Estimates, from a fitted model

# ML-estimated band gap energy [electronvolts]; ML-estimated melting temperature T_m [K]; ML-estimated atomic volume [Å³]; ML-estimated Young's modulus [GPa]; ML-estimated shear modulus [GPa]
CsK₂SnCl₅ | 3.80 724 33 18 7.3
BaTi₀.₈₁Zr₀.₁₉O₃ | 3.28 1884 13.2 180 71
Zn₀.₉₈Ca₀.₀₂O | 3.29 2052 12.2 110 42.1
Be₀.₅₂Zn₀.₄₈O | 5.25 2010 9.2 210 83
Zn₆P₇ | 1.34 1141 17.7 120 48.4
K₂Al₃LiSe₆ | 3.58 1094 26 31 12.2
Sr₃Pb(InS₄)₂ | 2.36 1273 25 57 22.5
Cs2NiSe2O8 | 3.91 1069 18.1 40 16.0